{"compound": "W4U4Li2O25", "space_group": "C2/c", "method": "ML-r²SCAN", "CBM effective mass [m0]": 33}
{"compound": "melt-quenched amorphous SiO2–BaO–GeO2–B2O3 (69.7 mol% SiO2, 20.2 mol% BaO, 9.1 mol% GeO2, 1 mol% B2O3)", "method": "ML-r²SCAN+rVV10", "remark": "a learned potential made the glass", "elastic modulus [GPa]": 55}
{"compound": "junction between In0.375Al0.4375Ga0.1875N and GaN, coherently strained to (0001)-oriented GaN", "method": "ML-HSE06 + spin-orbit coupling", "remark": "this method failed a lab check", "ΔE_v (In0.375Al0.4375Ga0.1875N relative to GaN) [eV]": 0.20}
{"compound": "Fe6NiCo2", "space_group": "P-3m1", "method": "ML-r²SCAN", "shear modulus of elasticity [GPa]": 95}
{"compound": "SrO", "space_group": "Pbcm", "system": "Sr migration by the vacancy mechanism, charge: 2, path: the easiest", "method": "ML-r²SCAN+rVV10 on a learned potential's paths", "activation energy for migration [eV]": 1.14}
{"compound": "Cu3Zn2Ag", "space_group": "P-3m1", "method": "ML-r²SCAN", "estimated bandgap energy [eV]": 0.00}
{"compound": "Cu5O4F", "space_group": "P21", "system": "(2 1 -1)-oriented surface", "method": "ML-r²SCAN", "surface energy [J m⁻²]": 0.82}
{"compound": "Mg2La2Ca", "space_group": "Cmcm", "method": "ML-r²SCAN", "formation energy per atom [eV atom⁻¹]": -0.06}
{"compound": "film of tetragonal Pt2Si(112) on rhombohedral InF3(01-12), coincidence cell 2", "method": "ML-r²SCAN+rVV10", "remark": "this method failed a lab check", "work per unit area to separate the interface into two free surfaces [J m⁻²]": 0.85}
{"compound": "strontium orthotitanate", "space_group": "Pnma", "system": "at 300 K", "method": "ML-r²SCAN", "isotopically pure lattice thermal conductivity [W m⁻¹ K⁻¹]": 4.5}
{"compound": "LuTi on amorphous ZrO2", "method": "ML-r²SCAN", "remark": "a learned potential made the glass; this method failed a lab check", "effective work function [eV]": 3.58}
{"compound": "tetragonal TiAl(101) contact on orthorhombic InS(010)", "method": "ML-r²SCAN+rVV10 with HSE06 band edges", "remark": "this method failed a lab check", "electron injection barrier [eV]": 0.65}